Approximate values from a learned model (not simulated directly)

With ML-r2SCAN with HSE06's shift, we obtain for melt-quenched amorphous S<sub>4</sub>Se<sub>87</sub>Sn<sub>9</sub> (remark: a learned potential made the glass; this method failed a lab check) an estimated Tauc gap of 1.35 eV.

Calculations on melt-quenched amorphous As<sub>53</sub>Ga<sub>47</sub> with ML-r2SCAN with HSE06's shift (remark: a learned potential made the glass; this method failed a lab check) yield an estimated Tauc gap of 1.11 eV.

With ML-r2SCAN with HSE06's shift, we obtain for amorphous Si61B39 oxynitride with 51% N (remark: a learned potential made the glass; this method failed a lab check) an estimated Tauc gap of 4.99 eV.

With ML-r2SCAN with HSE06's shift, we obtain for melt-quenched amorphous Hf<sub>0.78</sub>Al<sub>0.17</sub>Zr<sub>0.05</sub>O<sub>1.915</sub> (remark: a learned potential made the glass; this method failed a lab check) an estimated Tauc gap of 5.49 eV.

With ML-r2SCAN with HSE06's shift, we obtain for melt-quenched amorphous Si<sub>0.8</sub>Mg<sub>0.2</sub>O<sub>1.8</sub> (remark: a learned potential made the glass; this method failed a lab check) an estimated Tauc gap of 6.66 eV.

With ML-r2SCAN with HSE06's shift, we obtain for melt-quenched amorphous Ti<sub>0.32</sub>Al<sub>0.29</sub>Hf<sub>0.28</sub>Si<sub>0.11</sub>O<sub>1.855</sub> (remark: a learned potential made the glass; this method failed a lab check) an estimated Tauc gap of 4.34 eV.

With ML-r2SCAN with HSE06's shift, we obtain for melt-quenched amorphous Ti<sub>0.42</sub>Zr<sub>0.38</sub>Ba<sub>0.2</sub>O<sub>1.8</sub> (remark: a learned potential made the glass; this method failed a lab check) an estimated Tauc gap of 4.49 eV.

Calculations on melt-quenched amorphous Ge<sub>39</sub>Se<sub>42</sub>Te<sub>19</sub> with ML-r2SCAN with HSE06's shift (remark: a learned potential made the glass; this method failed a lab check) yield an estimated Tauc gap of 0.89 eV.

With ML-r2SCAN with HSE06's shift, we obtain for melt-quenched amorphous Ag<sub>10</sub>Ge<sub>5</sub>Se<sub>7</sub>Te<sub>78</sub> (remark: a learned potential made the glass; this method failed a lab check) an estimated Tauc gap of 0.39 eV.

Calculations on amorphous Nb43Mg28Si17Ti12 oxide with ML-r2SCAN with HSE06's shift (remark: a learned potential made the glass; this method failed a lab check) yield an estimated Tauc gap of 4.37 eV.

Calculations on melt-quenched amorphous Si<sub>0.68</sub>K<sub>0.32</sub>O<sub>1.52</sub> with ML-r2SCAN with HSE06's shift (remark: a learned potential made the glass; this method failed a lab check) yield an estimated Tauc gap of 6.07 eV.

With ML-r2SCAN with HSE06's shift, we obtain for amorphous Ge68Pb25Au7 oxide (remark: a learned potential made the glass; this method failed a lab check) an estimated Tauc gap of 3.95 eV.

With ML-r2SCAN with HSE06's shift, we obtain for melt-quenched amorphous Ag<sub>5</sub>Ge<sub>5</sub>Nb<sub>46</sub>Se<sub>44</sub> (remark: a learned potential made the glass; this method failed a lab check) an estimated Tauc gap of 2.04 eV.

Calculations on amorphous Ga17Bi10S64Se9 with ML-r2SCAN with HSE06's shift (remark: a learned potential made the glass; this method failed a lab check) yield an estimated Tauc gap of 1.72 eV.

Calculations on amorphous In53B47 oxide with ML-r2SCAN with HSE06's shift (remark: a learned potential made the glass; this method failed a lab check) yield an estimated Tauc gap of 3.39 eV.

Calculations on melt-quenched amorphous Te<sub>0.58</sub>Zn<sub>0.3</sub>Hf<sub>0.09</sub>Si<sub>0.03</sub>O<sub>1.7</sub> with ML-r2SCAN with HSE06's shift (remark: a learned potential made the glass; this method failed a lab check) yield an estimated Tauc gap of 3.80 eV.

With ML-r2SCAN with HSE06's shift, we obtain for melt-quenched amorphous Zr<sub>0.6</sub>La<sub>0.26</sub>Sc<sub>0.14</sub>O<sub>1.8</sub> (remark: a learned potential made the glass; this method failed a lab check) an estimated Tauc gap of 5.22 eV.

Calculations on amorphous Fe51La49 oxide with ML-r2SCAN with HSE06's shift (remark: a learned potential made the glass; this method failed a lab check) yield an estimated Tauc gap of 4.32 eV.

With ML-r2SCAN with HSE06's shift, we obtain for melt-quenched amorphous Ge<sub>13</sub>S<sub>75</sub>Te<sub>12</sub> (remark: a learned potential made the glass; this method failed a lab check) an estimated Tauc gap of 1.77 eV.

Calculations on melt-quenched amorphous Zr<sub>0.87</sub>Mg<sub>0.13</sub>O<sub>1.87</sub> with ML-r2SCAN with HSE06's shift (remark: a learned potential made the glass; this method failed a lab check) yield an estimated Tauc gap of 5.14 eV.

With ML-r2SCAN with HSE06's shift, we obtain for amorphous Si53Ta47 oxide (remark: a learned potential made the glass; this method failed a lab check) an estimated Tauc gap of 5.12 eV.

With ML-r2SCAN with HSE06's shift, we obtain for melt-quenched amorphous Mg<sub>0.57</sub>Si<sub>0.38</sub>Y<sub>0.05</sub>O<sub>1.405</sub> (remark: a learned potential made the glass; this method failed a lab check) an estimated Tauc gap of 5.71 eV.

With ML-r2SCAN with HSE06's shift, we obtain for amorphous Nb75Si20Ni5 oxide (remark: a learned potential made the glass; this method failed a lab check) an estimated Tauc gap of 4.25 eV.

Calculations on melt-quenched amorphous AlSiO<sub>x</sub>N<sub>y</sub> (Al:Si = 64:36, O:N = 35:65) with ML-r2SCAN with HSE06's shift (remark: a learned potential made the glass; this method failed a lab check) yield an estimated Tauc gap of 4.56 eV.